CaZn3Te4 (P-43m) was studied in ML-r²SCAN+rVV10, where its bulk modulus equals 43 GPa.
amorphous Si53Mg27Ba14Ni6 oxynitride with 41% N was studied in ML-r²SCAN+rVV10 (remark: a learned potential made the glass), where its Young's modulus equals 108 GPa.
HoCo₂P₂ (No. 139) was studied in ML-PBEsol, where its resistivity at 300 K equals 17 μΩ cm.
a-Te-Se-B (10 at.% Se and 6 at.% B, balance Te) was studied in ML-r²SCAN+rVV10 (remark: a learned potential made the glass), where its density equals 5.5 g/cm³.
Within ML-r²SCAN+rVV10, C₃H₅As₃O₄Mo (No. 2) is found to have a mean electron mass of 4 electron masses.
The (110) face of TiMoSb (No. 63) was studied in ML-r²SCAN+rVV10, where its work function equals 4.5 eV.
2L-SnPS₃ was studied in ML-r²SCAN+rVV10 (remark: this method failed a lab check), where its work of separation equals 0.24 J/m².
Ag₂TiS₃ (No. 12) (T = 300 K) was studied in ML-r2SCAN, where its isotopically pure lattice thermal conductivity equals 0.8 W/(m K).